Machine-learning estimates, not calculations

Task: estimate the estimated r2SCAN+rVV10 result for a praseodymium dihydride (110)/YMg(110) stack.
Answer: work of separation 1.68 J/m²

Q: What does estimated r2SCAN+rVV10 give for Al(111) on BeAl2O4(101) (olivine structure) (remark: this method failed a lab check: a work of adhesion's change between two substrates)?
A: The work of separation is 1.14 J/m².

Task: estimate the estimated r2SCAN+rVV10 result for Fd-3m ZrW2(110) on P-4m2 Ga2AsP(100) [zincblende (110)] (remark: this method failed a lab check: work of separation).
Answer: work of separation 3.64 J/m²

Task: estimate the estimated r2SCAN+rVV10 result for P-3m1 HfTe2(0001) on P63/mmc Ti2GaN(0001).
Answer: work of separation 1.75 J/m²

Task: estimate the estimated r2SCAN+rVV10 result for P63mc CdS(10-10) on Pnma BaCu2S2(101).
Answer: work of separation 1.07 J/m²

Task: estimate the estimated r2SCAN+rVV10 result for Fd-3m Fe3O4(100) on R-3m LaCuO2(01-12) (remark: this method failed a lab check: work of separation).
Answer: work of separation 1.44 J/m²

Task: estimate the estimated r2SCAN+rVV10 result for a palladium(110)/NbIr3(100) stack.
Answer: work of separation 4.72 J/m²

Q: What does estimated r2SCAN+rVV10 give for a SrMg2Sb2(0001)/strontium hydride bromide (001) stack?
A: The work of separation is 0.31 J/m².

Q: What does estimated r2SCAN+rVV10 give for a dititanium nitride (110)/dititanium oxide (10-10) stack?
A: The work of separation is 4.56 J/m².

Task: estimate the estimated r2SCAN+rVV10 result for an iron platinum (100)/lithium bromide (110) stack (remark: this method failed a lab check: work of separation).
Answer: work of separation 1.02 J/m²

Q: What does estimated r2SCAN+rVV10 give for a Cu3Sn(001)/perovskite calcium stannate (010) stack (remark: this method failed a lab check: work of separation)?
A: The work of separation is 1.02 J/m².

Task: estimate the estimated r2SCAN+rVV10 result for a lithium(110)/Mg3NF3(100) stack (remark: this method failed a lab check: work of separation).
Answer: work of separation 0.73 J/m²

Q: What does estimated r2SCAN+rVV10 give for P4/mmm MnAl(201) on P63/mmc LiNbO2(0001) (remark: this method failed a lab check: work of separation)?
A: The work of separation is 1.23 J/m².

Task: estimate the estimated r2SCAN+rVV10 result for a manganese dioxide (100)/Ba3TiS5(001) stack.
Answer: work of separation 1.21 J/m²

Q: What does estimated r2SCAN+rVV10 give for Cmcm ZrSi2(001) on R-3m Bi2Te2Se(0001) (remark: this method failed a lab check: work of separation)?
A: The work of separation is 0.58 J/m².

Task: estimate the estimated r2SCAN+rVV10 result for a ScPt3(110)/potassium bismuthide (10-10) stack (remark: this method failed a lab check: work of separation).
Answer: work of separation 1.48 J/m²

Q: What does estimated r2SCAN+rVV10 give for a HoHg(100)/gallium phosphide (100) stack (remark: this method failed a lab check: work of separation)?
A: The work of separation is 3.25 J/m².

Task: estimate the estimated r2SCAN+rVV10 result for an α-W(111)/iridium(100) stack.
Answer: work of separation 5.97 J/m²

Q: What does estimated r2SCAN+rVV10 give for an Ir3Ge7(110)/Sr2Nb5O9(001) stack?
A: The work of separation is 1.39 J/m².

Task: estimate the estimated r2SCAN+rVV10 result for thallium(0001)/silica(111) (α-cristobalite type) (remark: this method failed a lab check: a work of adhesion's change between two substrates).
Answer: work of separation 0.42 J/m²

Q: What does estimated r2SCAN+rVV10 give for Pm-3m LaZn(100) on P63/mmc Ru2B3(10-11)?
A: The work of separation is 3.27 J/m².

Task: estimate the estimated r2SCAN+rVV10 result for a SrMg2N2(0001)/Ba2PCl(01-12) stack.
Answer: work of separation 0.38 J/m²

Q: What does estimated r2SCAN+rVV10 give for a tetragonal molybdenum dioxide (100)/TbHg(100) stack?
A: The work of separation is 3.74 J/m².

Task: estimate the estimated r2SCAN+rVV10 result for a lanthanum borate (101)/silica(001) [I-42d] stack.
Answer: work of separation 2.35 J/m²

Q: What does estimated r2SCAN+rVV10 give for P2/c InTaO4(11-1) on P42/mnm MnF2(110)?
A: The work of separation is 0.76 J/m².

Task: estimate the estimated r2SCAN+rVV10 result for I-42d CuGaSe2(101) on R-3m SrCN2(11-20).
Answer: work of separation 0.84 J/m²

Q: What does estimated r2SCAN+rVV10 give for a molybdenum monocarbide (10-10)/erbium(0001) stack?
A: The work of separation is 4.65 J/m².

Task: estimate the estimated r2SCAN+rVV10 result for a titanium disilicide (111) [Fddd]/PtSn2(110) stack.
Answer: work of separation 1.49 J/m²

Task: estimate the estimated r2SCAN+rVV10 result for a samarium oxysulfide (01-11)/platinum(II) sulfide (110) stack.
Answer: work of separation 1.08 J/m²

Q: What does estimated r2SCAN+rVV10 give for Fd-3m HfW2(111) on Fm-3m ScB12(111)?
A: The work of separation is 8.27 J/m².

Task: estimate the estimated r2SCAN+rVV10 result for a Zn3Mo2O9(001)/cubic carbon(110) stack.
Answer: work of separation 1.4 J/m²

Q: What does estimated r2SCAN+rVV10 give for a zirconium digermanide (010)/hexagonal lanthanum(0001) stack?
A: The work of separation is 3.09 J/m².